Machine-learning estimates (not calculations).

TiC4O6 (#136) by ML-HSE06 → high-frequency dielectric constant ε_∞ 2.90
NbTeBr3 (#13) by ML-r2SCAN and r2SCAN+rVV10 → high-frequency dielectric constant ε_∞ 6.11
CsVBi7Au7Se23 (#2) by ML-HSE06 → high-frequency dielectric constant ε_∞ 11.2
ordered Ba0.75Ca0.25O (#38) by ML-r2SCAN → high-frequency dielectric constant ε_∞ 3.87